Neural-network predictions (not calculations):

With ML-DFT (r2SCAN), we obtain for PdPt2Zr2 (C2/m, no. 12) an estimated band gap of 0.00 eV. Calculations on BPt21Sc3SrY (R3m, no. 160) with ML-DFT (r2SCAN) yield an estimated band gap of 0.00 eV. Calculations on Au3Hf2In2Pt (Fm-3m, no. 225) with ML-DFT (r2SCAN) (remark: without LO-TO splitting) yield a top optical phonon of 154 cm⁻¹. Calculations on a (10-11) slab of GaP5Sr6 (P6_3/mcm, no. 193) (from the bulk band edges) with ML-DFT (r2SCAN) yield an ionization potential of 2.94 eV. Calculations on Co-åkermanite (Ca2CoO7Si2) with ML-r2SCAN+U (remark: without LO-TO splitting) yield a top optical phonon of 1034 cm⁻¹. With ML-DFT (r2SCAN), we obtain for Fe2RbS2 (Cmmm, no. 65) a bulk modulus of 37.1 GPa. Calculations on the (100) surface of Zr4GaSi7 (Imm2) with an ML model of the study of adsorption in HSE06 (starting from r2SCAN's structures) yield an adsorption energy of N by HSE06 of -1.36 eV. Calculations on Ir(111) bonded to scheelite-type CaMoO4(001) with ML-r2SCAN+rVV10 (remark: this method failed a lab check) yield a work of separation of 0.77 J/m². Calculations on melt-quenched amorphous Ba35Te51S14 with ML-DFT (r2SCAN) (remark: a learned potential made the glass) yield a static dielectric constant of 19.5. Calculations on GeIn7RhSe8 (F-43m, no. 216) with ML-DFT (r2SCAN) yield an electronic permittivity of 10.6. Calculations on CaO2Tl2 (R-3m, no. 166) with ML-DFT (r2SCAN) yield an electronic permittivity by r2SCAN of 6.72. With ML-DFT (r2SCAN), we obtain for crystalline Nb3MoC4 on amorphous Al2O3 (remark: a learned potential made the glass; this method failed a lab check) an effective work function of 4.10 eV.